# Predictions of a model fitted to DFT for possibly hypothetical materials (not first-principles results)

With ML-r²SCAN, we obtain for Pd6GaSb in P4/mmm a plasmonic figure of merit −ε′/ε″ at 633 nm of 0.1. With ML-r²SCAN, we obtain for Ca6ZnIn in I4/mmm a plasmonic figure of merit −ε′/ε″ at 633 nm of 1.9. Calculations on Sc9Ga5Ni16Ir3 in R-3m with ML-r²SCAN yield a plasmonic figure of merit −ε′/ε″ at 633 nm of 0.3. Calculations on Hf5AuGe in Cmmm with ML-r²SCAN yield a plasmonic figure of merit −ε′/ε″ at 633 nm of 0.1. Calculations on Pa3Ta5MnFe in P4/mmm with ML-r²SCAN yield a plasmonic figure of merit −ε′/ε″ at 633 nm of 0.2. With ML-r²SCAN, we obtain for Ca4Al21In2Cu3 in P-4m2 a plasmonic figure of merit −ε′/ε″ at 633 nm of 0.2. Calculations on Ni2Ag9Ir6Pd in Cm with ML-r²SCAN yield a plasmonic figure of merit −ε′/ε″ at 633 nm of 0.5. With ML-r²SCAN, we obtain for Ti2OSe2 in P63/m a plasmonic figure of merit −ε′/ε″ at 633 nm of 0.0. Calculations on Zr4InGa7PdRh in I4/mmm with ML-r²SCAN yield a plasmonic figure of merit −ε′/ε″ at 633 nm of 0.0. With ML-r²SCAN, we obtain for Sc4RuIr in P4/mmm a plasmonic figure of merit −ε′/ε″ at 633 nm of 0.1. Calculations on NiPd6Zn in P4/mmm with ML-r²SCAN yield a plasmonic figure of merit −ε′/ε″ at 633 nm of 0.8. With ML-r²SCAN, we obtain for CaGe2Zn4 in I4/mmm a plasmonic figure of merit −ε′/ε″ at 633 nm of 0.1. Calculations on BaFe2Pd in Amm2 with ML-r²SCAN yield a plasmonic figure of merit −ε′/ε″ at 633 nm of 0.1. Calculations on Y2PbPt7P3 in I-4m2 with ML-r²SCAN yield a plasmonic figure of merit −ε′/ε″ at 633 nm of 0.0. Calculations on MnTiSe4 in C2/m with ML-r2SCAN+rVV10 yield a plasmonic figure of merit −ε′/ε″ at 633 nm of 0.0. Calculations on HoPt2Ge2 in P4/nmm with ML-r²SCAN yield a plasmonic figure of merit −ε′/ε″ at 633 nm of 0.3. With ML-r²SCAN, we obtain for V6PdIr in Pm-3 a plasmonic figure of merit −ε′/ε″ at 633 nm of 0.3. Calculations on In3Cu2Au4 in C2/m with ML-r²SCAN yield a plasmonic figure of merit −ε′/ε″ at 633 nm of 1.1. Calculations on V4SiGe2Au in P63/mmc with ML-r²SCAN yield a plasmonic figure of merit −ε′/ε″ at 633 nm of 0.0. Calculations on Y3MgPt3 in Cmcm with ML-r²SCAN yield a plasmonic figure of merit −ε′/ε″ at 633 nm of 0.5. Calculations on Lu5ScIn3O2 in Pm with ML-r²SCAN yield a plasmonic figure of merit −ε′/ε″ at 633 nm of 0.1. With ML-r²SCAN, we obtain for Mg3NiHf2Ga3 in P-62m a plasmonic figure of merit −ε′/ε″ at 633 nm of 0.1. Calculations on Zr5Pt in P4/mmm with ML-r²SCAN yield a plasmonic figure of merit −ε′/ε″ at 633 nm of 0.4. With ML-r²SCAN, we obtain for Pd4AuGa5 in P4/mmm a plasmonic figure of merit −ε′/ε″ at 633 nm of 0.7. With ML-r²SCAN, we obtain for La5AgSc2 in I4/mcm a plasmonic figure of merit −ε′/ε″ at 633 nm of 0.7. With ML-r²SCAN, we obtain for La3Mg2Ti9 in Immm a plasmonic figure of merit −ε′/ε″ at 633 nm of 0.2. Calculations on Hf2Co2Ga in P4/mbm with ML-r²SCAN yield a plasmonic figure of merit −ε′/ε″ at 633 nm of 0.0. With ML-r²SCAN, we obtain for Sc2AgZn4Al3 in P-4m2 a plasmonic figure of merit −ε′/ε″ at 633 nm of 0.1. With ML-r²SCAN, we obtain for Cu2Ge2Bi in P4/mbm a plasmonic figure of merit −ε′/ε″ at 633 nm of 0.8. With ML-r²SCAN, we obtain for La3Pd2SnIn3 in Amm2 a plasmonic figure of merit −ε′/ε″ at 633 nm of 0.1. Calculations on Gd3Fe2Ni7 in R-3m with ML-r²SCAN yield a plasmonic figure of merit −ε′/ε″ at 633 nm of 0.2. Calculations on La3Pa10Al5Ni3Ir3 in C2/m with ML-r²SCAN yield a plasmonic figure of merit −ε′/ε″ at 633 nm of 0.1.